Estimated by a model fitted to DFT

Compound, Method, Remark, Work of separation [J/m²]
SmRh(111)/Cd(0001) interface, ML-predicted r2SCAN+rVV10, -, 2.1
TiN(100)/LaPb₃(100) interface, ML-predicted r2SCAN+rVV10, -, 1.2
InSe(0001) [P6₃/mmc]/TlInTe₂(211) interface, ML-predicted r2SCAN+rVV10, -, 0.2
Fddd TiGe2(111) on Fd-3m C(111), ML-predicted r2SCAN+rVV10, this method failed a lab check: work of separation, 4.3
Li(100)/NaF(100) interface, ML-predicted r2SCAN+rVV10, this method failed a lab check: work of separation, 0.5
PaIr₃(111)/YPd₃(100) interface, ML-predicted r2SCAN+rVV10, -, 3.7
TaSb₂(101̄)/Ta₃AlC₂(0001) interface, ML-predicted r2SCAN+rVV10, -, 2.5
PdSb₂(100)/LaS(100) interface, ML-predicted r2SCAN+rVV10, -, 1.4
NbRh₃(100)/Cu₂GeSe₃(010) interface, ML-predicted r2SCAN+rVV10, this method failed a lab check: work of separation, 2.7
I41/amd NbBO4(110) on Pnma BaCl2(001), ML-predicted r2SCAN+rVV10, -, 0.4
Tm(0001)/FeP₂(010) interface, ML-predicted r2SCAN+rVV10, this method failed a lab check: work of separation, 3.7
TiSe(101̄0)/Lu₂Ti₂O₇(110) interface, ML-predicted r2SCAN+rVV10, this method failed a lab check: work of separation, 0.8
ScGe₂(010)/hexagonal NbN(101̄0) interface, ML-predicted r2SCAN+rVV10, -, 2.3
HoTl(100)/HoMg(110) interface, ML-predicted r2SCAN+rVV10, -, 2.2
NiGe(001)/ZrTe(112̄0) interface, ML-predicted r2SCAN+rVV10, -, 1.8
Cu₂ZnSiTe₄(001)/ZnTe(100) interface, ML-predicted r2SCAN+rVV10, -, 0.8
BaSe(100)/ZnF₂(100) interface, ML-predicted r2SCAN+rVV10, -, 0.8
Ni₂Si(001)/SrHg(111) interface, ML-predicted r2SCAN+rVV10, -, 2.3
Nb₃Te₄(101̄0)/trigonal SiO₂(101̄0) interface, ML-predicted r2SCAN+rVV10, this method failed a lab check: work of separation, 1.5
Ibam SiS2(100) on I4122 CdAs2(110), ML-predicted r2SCAN+rVV10, -, 0.3
ZnGeO₃(0001)/AgCoO₂(0001) interface, ML-predicted r2SCAN+rVV10, -, 1.3
AlB2-type YSi₂(101̄0)/Ta(110) interface, ML-predicted r2SCAN+rVV10, -, 3.8
P6422 TaSi2(0001) on Pm-3m PrMg(111), ML-predicted r2SCAN+rVV10, -, 2.6
Tb(101̄1)/BaMg₂Bi₂(0001) interface, ML-predicted r2SCAN+rVV10, this method failed a lab check: work of separation, 1.6
Cu₃Au(100)/Cr₅B₃(001) interface, ML-predicted r2SCAN+rVV10, -, 4.5
InP(110)/Cu₂GeS₃(010) interface, ML-predicted r2SCAN+rVV10, -, 0.7
YMg(100)/ScSe(100) interface, ML-predicted r2SCAN+rVV10, -, 1.7
Co₂FeAl(110)/Mo₃Ga(110) interface, ML-predicted r2SCAN+rVV10, -, 4.7
Fm-3m Ni(100) on Pbcn V2C(110), ML-predicted r2SCAN+rVV10, -, 5
Hf(101̄0)/hexagonal BN(0001) interface, ML-predicted r2SCAN+rVV10, this method failed a lab check: work of separation, 0.6
rhombohedral MoS₂(0001)/Ba₃P₂O₈(011̄5) interface, ML-predicted r2SCAN+rVV10, -, 0.4
ScAl₃(100)/ZrRh₃(111) interface, ML-predicted r2SCAN+rVV10, -, 4.4